Machine-learning estimates, not calculations

| compound | space group | system | functional | remark | result |
|---|---|---|---|---|---|
| m-hafnium dioxide | - | N–N defect pair (N(O)–N(O)) | estimated HSE06 | - | binding energy (positive if they attract) (N_O(+2) + N_O(+4) → N_O–N_O(+6)) 1.37 eV |
| IGZO (InGaZnO4) | P2/m | W–Li defect pair (W(Zn)–Li(Zn)), long-range-ordered alloy | ML-HSE06 | - | binding energy (positive if they attract) (Li_Zn(-1) + W_Zn(+3) → Li_Zn–W_Zn(+2)) 1.18 eV |
| 3C-silicon carbide | - | V(Si)-mediated Nb(Si) diffusion, q = -2 | ML-predicted HSE06 | - | migration barrier 3.97 eV |
| bixbyite indium sesquioxide | - | Be–Cu defect pair (Be(i)–Cu(In)) | ML-estimated HSE06 | - | binding energy (positive if they attract) (between neutral defects) 4.73 eV |
| alpha-Al2O3 | R-3c | Nb on Al's site next to interstitial Na | ML-estimated HSE06 | shallow levels aren't counted | transition level above valence band (-2/-3) 8.09 eV |
| molybdenite (molybdenum(IV) sulfide) | P63/mmc | Ca–Al defect pair (Ca(Mo)–Al(Mo)) | ML-predicted HSE06 | - | binding energy (positive if they attract) (between neutral defects) 1.12 eV |
| tetragonal zirconium oxide | - | migration of the In interstitial, q = +3 | ML-r2SCAN | - | migration barrier 2.11 eV |
| C | Fd-3m | F on C's site next to P on C's site | ML-estimated HSE06 | - | binding energy (positive if they attract) (F_C(-2) + P_C(+1) → F_C–P_C(-1)) 5.4 eV |
| zinc(II) oxide (ZnO) | - | Mo–Li defect pair (Mo(Zn)–Li(Zn)) | ML-predicted HSE06 | - | binding energy (positive if they attract) (Li_Zn(-1) + Mo_Zn(+3) → Li_Zn–Mo_Zn(+2)) 1.42 eV |
| hexagonal La2O3 | P-3m1 | Sb on La's site next to a vacancy of O | surrogate HSE06 | - | binding energy (positive if they attract) (Sb_La(0) + v_O(+1) → Sb_La–v_O(+1)) 0.59 eV |
| silicon (Si) | - | Cu–Co defect pair (Cu(i)–Co(i)) | ML-predicted HSE06 | - | binding energy (positive if they attract) (Co_i(+1) + Cu_i(+1) → Co_i–Cu_i(+2)) -0.18 eV |
| rock-salt tantalum monocarbide | - | V(Ta)-mediated Ni(Ta) diffusion | ML-predicted r2SCAN | - | migration barrier 4.07 eV |
| zinc-blende SiGe | - | N–P defect pair (N(i)–P(Ge)), long-range-ordered alloy | estimated HSE06 | - | binding energy (positive if they attract) (P_Ge(+1) + N_i(-1) → P_Ge–N_i(0)) 0.89 eV |
| garnet Y3Al5O12 | - | migration of the Ca interstitial, q = +2 | ML-estimated r2SCAN | - | migration barrier 0.89 eV |
| cubic boron nitride | - | Cl–Cl defect pair (Cl(N)–Cl(N)) | ML-estimated HSE06 | - | binding energy (positive if they attract) (Cl_N(+1) + Cl_N(+1) → Cl_N–Cl_N(+2)) 0.45 eV |
| gallium(III) nitride (GaN) | - | Hf–B defect pair (Hf(Ga)–B(Ga)) | surrogate HSE06 | - | binding energy (positive if they attract) (B_Ga(0) + Hf_Ga(+1) → B_Ga–Hf_Ga(+1)) 0.16 eV |
| alpha-quartz silicon dioxide | - | Sr–Al defect pair (Sr(Si)–Al(Si)) | surrogate HSE06 | - | binding energy (positive if they attract) (between neutral defects) 1.96 eV |
| magnesia (MgO) | - | Cl–N defect pair (Cl(i)–N(O)) | ML-HSE06 | - | binding energy (positive if they attract) (N_O(+3) + Cl_i(+1) → N_O–Cl_i(+4)) 0.49 eV |
| aluminum nitride (AlN) | - | Be–As defect pair (Be(Al)–As(N)) | ML-estimated HSE06 | - | binding energy (positive if they attract) (As_N(+3) + Be_Al(0) → As_N–Be_Al(+3)) 2.83 eV |
| germanium (Ge) | - | Zn–Sn defect pair (Zn(Ge)–Sn(Ge)) | ML-estimated HSE06 | - | binding energy (positive if they attract) (Sn_Ge(0) + Zn_Ge(-2) + h⁺ → Sn_Ge–Zn_Ge(-1)) 0.1 eV |
| cadmium telluride (CdTe) | - | Fe–Br defect pair (Fe(i)–Br(Te)) | ML-predicted HSE06 | shallow levels aren't counted | transition level above valence band (+3/+2) 0.05 eV |
| HZO (HfZrO4) | Pc | Zn–Al defect pair (Zn(Zr)–Al(Hf)), long-range-ordered alloy | ML-HSE06 | - | binding energy (positive if they attract) (Al_Hf(-1) + Zn_Zr(-2) → Al_Hf–Zn_Zr(-3)) 0.01 eV |
| zinc-blende ZnS | - | migration of the vanadium interstitial, q = +3 | surrogate r2SCAN | - | migration barrier 1.3 eV |
| c-boron arsenide | - | H–Y defect pair (H(i)–Y(B)) | ML-estimated HSE06 | - | binding energy (positive if they attract) (Y_B(0) + H_i(-1) → Y_B–H_i(-1)) 0.42 eV |